Surrogate-model predictions

- β-Si3N4 [P63/m], H at an interstitial site and Be at a site normally held by Si side by side: ML-predicted HSE06 binding energy (attraction positive) for Be_Si(-2) + H_i(-1) → Be_Si–H_i(-3) -0.92 eV
- CuAu-type InGaAs2, B_Ga substitution next to tin at an indium site, an ordered alloy: ML-HSE06 binding energy (positive if they attract) (Fermi level at the conduction band's bottom) -0.04 eV